At the ML-DFT (LDA) level, Au2TeSe (space group Fddd) shows a predicted VBM–CBM gap of 0.0 eV.

According to ML-DFT-r2SCAN, Y9Al8Zn13In2 (space group P4/mmm, tetragonal) has a predicted VBM–CBM gap of 0.0 eV.